formula; symmetry; method; estimated energy band gap [eV]
LuSiRu2; Fm-3m; ML-HSE06 hybrid DFT; 0.00